Neural-network predictions for materials that may not exist

When Rb3BiBr7 [Cm] is calculated with ML-r2SCAN, the crystal density is 3.98 g/cm^3. We ran ML-r2SCAN on NbRhSbV [Pmmm] and found that its volume scaling exponent of the magnetic moment is 3.13. When Pd5Rh9Sc10Ti2 [P4/mmm] is calculated with ML-r2SCAN, the unscreened Drude plasma energy is 3.65 eV. When CaAgPd12RuRh [P-1] is calculated with ML-r2SCAN, the root-mean-square Fermi velocity is 2.57 ×10⁵ m/s. When AgAl4Ge2Y [R-3m] is calculated with ML-r2SCAN, the reflectivity (550 nm) is 51.7 %. We ran ML-r2SCAN on Ag2AuLaMg [Imm2] and found that its electronic density of states at the Fermi level N(E_F) is 0.524 per eV per atom. When Cs2K2O5W [P42/mnm] is calculated with ML-r2SCAN, the constant-volume specific heat capacity at 298 K is 0.345 J/(g K). We ran ML-r2SCAN + spin-orbit coupling on Au6Ba3O16S8Sr12 [P21] and found that its CB spin-splitting coefficient α is 0.0915 eV Å. We ran ML-r2SCAN on MgNi2V [P4/mmm] and found that its ε″(633 nm) is 22.6. We ran ML-r2SCAN on P6PrSc5 [C2/m] and found that its absorptive part ε_2 of the interband dielectric function averaged from 800 to 2500 nm is 8.3. We ran ML-r2SCANh, of the electrons alone, at long wavelengths on lithium metaniobate [Pnma] and found that its refractive index is 2.25. We ran ML-r2SCAN on MnScSi2 [Pmmn] and found that its θ_D (from mean phonon frequency) is 488 K. When CaFMgO4V [C2/c] is calculated with ML-r2SCAN+U, the volume scaling exponent of the magnetic moment is 0.18. When HfTiNi2Cu2Ga2 [P-4m2] is calculated with ML-r2SCAN, the ε″ (interband, 3 eV) is 15.1. When AsBaCuF5Ge4O10 [P-1] is calculated with ML-HSE06, the electronic polarizability is 25.2 Å³ per formula unit. We ran ML-r2SCAN on AgAuSi [Cmcm] and found that its ε″ (interband, 5 eV) is 6.29. When Bi4Sc5Se [I4/m] is calculated with ML-r2SCAN+rVV10, the S-wave velocity V_S is 2.36 km/s. We ran ML-r2SCAN+rVV10 on CsThIr3Si3 [R3] and found that its Ranganathan–Ostoja-Starzewski anisotropy index is 2.77. When AuCr4Ru3Y2 [P-4m2] is calculated with ML-r2SCAN, the elastic tensor component C11 is 168 GPa. When K3Nb2O9Pu [Cmcm] is calculated with ML-r2SCAN, the magnetic moment is 0.000 μ_B/atom. When K vacancy in KCu4VS4 [P21] is calculated with ML-r2SCAN with HSE06 band edges (remark: further charges may be stable), the (-/0) charge transition level below the CBM is 1.89 eV. When TaTi2S6 [C2/m] is calculated with ML-r2SCAN+rVV10, the fraction of incident sunlight absorbed by an opaque specimen is 61.7 %. We ran ML-r2SCAN on LaIr2Si2 [P4/nmm] and found that its reflectivity (633 nm) is 49.4 %. When Pt8Rh2Sn10Ti3V [P1] is calculated with ML-r2SCAN, the −ε′/ε″ (633 nm) is 0.00. We ran ML-r2SCAN+U on AlCoIrO6 [P-31c] (calculated at 300 K) and found that its median lifetime of heat-carrying phonons is 12.9 ps. When amorphous Si52Sc33N15 at 2.847 g/cm³ is calculated with ML-r2SCAN+rVV10 (remark: a learned potential made the glass; the potential biases the coordination), the mean coordination is 5.2. We ran ML-r2SCAN on C14H14O2Te [P-1] and found that its bandgap (r2SCAN, SOC not included) is 2.66 eV. We ran ML-r2SCAN+rVV10 with HSE06 band edges on cubic AgBr(100) on top of tetragonal BiOBr(001) and found that its conduction band offset ΔE_c (positive if lower in BiOBr) is 1.37 eV. When AlInSr [Pnma] is calculated with ML-r2SCAN, the ε″ (interband, 1 eV) is 25.3. We ran ML-r2SCAN+rVV10 shifted to the HSE06 gap on C16H17FO5 [P-1] and found that its predicted absorption onset energy minus bandgap is 0.036 eV. When GeSi2Ta3Zn8 [P-3m1] is calculated with ML-r2SCAN, the Young's modulus E is 183 GPa. When Ba3LiO6Ru [R-3c] is calculated with ML-HSE06, the volume per atom is 15.4 Å³ per atom.